| Crystal | Space group | System | Functional | Remark | Result |
|---|---|---|---|---|---|
| kesterite AgCuZnSnSe4 | - | Al_Sn | ML-HSE06 | further charges may be stable | acceptor level (0/−) below Ec 0.70 eV |
| V2Fe2Si2PtO11 | #2 | - | ML-r2SCAN+U | - | universal anisotropic index 0.55 |
| Sr2Pt2In | #71 | - | ML-r2SCAN | - | ħω_p (max) 5.39 eV |
| Ba4TbSbI4O18 | #12 | - | ML-r2SCAN + spin-orbit coupling | - | spin-splitting energy ΔE (CB) 0.0 meV |
| TmHfPd6 | #51 | - | ML-r2SCAN | - | resistivity × MFP, worst axis 29.1 ×10⁻¹⁶ Ω m² |
| Mg12Ir2PdPtAu2 | R-3 | - | ML-r2SCAN | - | transverse sound velocity 2.10 km s⁻¹ |
| Pt8Zn2Bi | P4/mmm | - | ML-r2SCAN | - | Im ε_inter at ħω = 1 eV 54.7 |
| KBa5Sn2Sb3N2 | P21/m | - | ML-r2SCAN+rVV10 shifted to the HSE06 gap | - | threshold energy for direct absorption of 10 per micrometer 1.49 eV |